Throughout this document, values are a machine-learned model's estimates of what the named functional would produce, not calculations or measurements. Some random noise has been added.

Modelling an overlayer of Re(0001) on wurtzite-type AlN(11-20) with 7.5e14 atoms/cm² of Mg at the buried interface (remark: not checked against measurements) with estimated r2SCAN, one finds that the work of adhesion (energy per area to part the interface into relaxed surfaces, leaving the impurity where the energy is lower) is 1.9 J/m².
At the estimated r2SCAN level, the relaxed separation energy per unit area for Zn(0001) in contact with C-ended WC(0001) (tungsten carbide structure) across an interface containing a sheet density of 1.4e15 Cr atoms per cm² (remark: not checked against measurements) is 3.1 J/m².
This section concerns the CuZn(110)/C40-type TaSi2(11-21) interface with N at a dose of 1.3e15 cm^-2 (remark: not checked against measurements), whose relaxed work of separation (impurity left on the energetically preferred surface) in estimated r2SCAN is 0.8 J/m².
We consider the Rh(111)-on-Ta-ended TaN(0001) (tungsten carbide structure) interface carrying 1.2e15 S atoms per square centimetre (remark: not checked against measurements), for which the estimated r2SCAN impurity-modified work of separation is 1.0 J/m².
For a system consisting of Bi(0001) on Pd2Si(10-11) (Fe2P structure) with 7.0 atoms/nm² of Cl where the two meet (remark: not checked against measurements), the estimated r2SCAN relaxed interfacial work of separation is 0.14 J/m2.
Next is a film of Cu(111) on M′-fergusonite-type YTaO4(010) with B at 0.40 monolayer coverage at the interface (remark: this method failed a lab check: a work of adhesion's change between two substrates), where estimated r2SCAN+rVV10 puts the relaxed separation work at 0.9 J/m2.
Estimated relaxed separation energy per unit area for an interface holding 9.3 atoms of F per square nanometre between W(110) and MoN(10-11) (δ-MoN structure) (remark: this method has passed no lab check, and failed one on pairs that react) (estimated r2SCAN+rVV10): about 1.5 J/m².
If you need the relaxed work of adhesion for In(101) on B-ended aluminium diboride-type VB2(0001) with 4.3e14 atoms/cm² of F between them (remark: not checked against measurements), estimated r2SCAN gives about 0.9 J/m2.
With the estimated r2SCAN functional, the interfacial work of separation for Pb(111)/Zr-ended Zr2SnC(0001) (211 MAX structure) with 4.4e14 atoms/cm² of Ti between film and substrate (remark: not checked against measurements) works out to about 2.4 J/m².
As for an interface holding 0.44 ML of F between Nb(110) and GaN(10-10) (wurtzite structure) (remark: this method failed its lab check), the interfacial work of separation (both surfaces relaxed, impurity retained by the one that binds it more strongly) with estimated r2SCAN+rVV10 comes out at about 1.4 J/m2.
Applied to W(110) on YF3(001) (β-YF3 structure) with F at a dose of 1.4e15 cm^-2 trapped beneath the film (remark: not checked against measurements), estimated r2SCAN gives the interfacial work of separation (both surfaces relaxed, impurity retained by the one that binds it more strongly) as 0.3 J/m².
With estimated r2SCAN+rVV10, the relaxed separation work (lower of the values for leaving the impurity on the film or on the substrate) for the interface between NiAl(110) and WSi-ended W5Si3(110) (W5Si3 structure) containing 5.2e14 F atoms per square centimetre (remark: this method has passed no lab check, and failed one on pairs that react) is 1.5 J/m².
According to estimated r2SCAN+rVV10, the work of adhesion (energy per area to part the interface into relaxed surfaces, leaving the impurity where the energy is lower) for a layer of Pb(111) on a substrate of Si-ended caesium chloride-type RuSi(111) with 4.9 C atoms per square nanometre sandwiched between them (remark: this method has passed no lab check, and failed one on pairs that react) equals 1.1 J/m2.
